Output of a DFT surrogate:

[ML-r2SCAN] H3InN (C2/m): shear modulus = 7.9 GPa
[ML-r2SCAN] Nb2MnRh9 (P4/mmm, #123): shear modulus = 138 GPa
[ML-r2SCAN] Cs4HgZnSeP (P-1, #2): shear modulus = 4.81 GPa
[ML-r2SCAN+rVV10] LiBeAs (R3m, #160): shear modulus = 58 GPa
[ML-r2SCAN] EuPt2Si2 (P4/nmm, #129): shear modulus = 44.0 GPa
[ML-r2SCAN+rVV10] Dy6MgTi2HfS14 (C2): shear modulus = 42.4 GPa
[ML-r2SCAN] SmRhGa (P4/nmm, #129): shear modulus = 35.2 GPa
[ML-r2SCAN] Li3Nd3ThCr2Ge8 (Pnma): shear modulus = 53 GPa
[ML-r2SCAN] ThMg4Al2 (P42/mnm, #136): shear modulus = 31.0 GPa
[ML-r2SCAN] YPd3Ag2Hg (Cmmm, #65): shear modulus = 37.9 GPa
[ML-r2SCAN] YMg2ScAu2O6 (P21/c, #14): shear modulus = 52 GPa
[ML-r2SCAN] La(CO3)F (P-62m, #189): shear modulus = 44.7 GPa
[ML-r2SCAN] ZrPtSi3 (P2/m, #10): shear modulus = 73 GPa
[ML-r2SCAN] ErCoPt2Al4 (R-3m, #166): shear modulus = 74 GPa
[ML-r2SCAN] Ti2CoGe (Imm2, #44): shear modulus = 69 GPa
[ML-r2SCAN] Zr2Sc2Ni4SnRuRh (P2/m): shear modulus = 54 GPa
[ML-r2SCAN] Ca3Mg14Ag4Rh3 (P3m1, #156): shear modulus = 22.5 GPa
[ML-r2SCAN] Ni7Ge (P-6m2, #187): shear modulus = 79 GPa
[ML-r2SCAN] La6Si6Ni10Ru (R-3): shear modulus = 36.1 GPa
[ML-r2SCAN] Sr2Pt2Al (Ibam, #72): shear modulus = 23.2 GPa
[ML-r2SCAN] CuTa3O8 (P21/c, #14): shear modulus = 61 GPa
[ML-r2SCAN+D4] NC7 (I4/mmm, #139): shear modulus = 119 GPa
[ML-r2SCAN] SeO (P-62m, #189): shear modulus = 9.4 GPa
[ML-r2SCAN] La3Hf6Th2Tc2Ir6 (I4/mmm): shear modulus = 40.7 GPa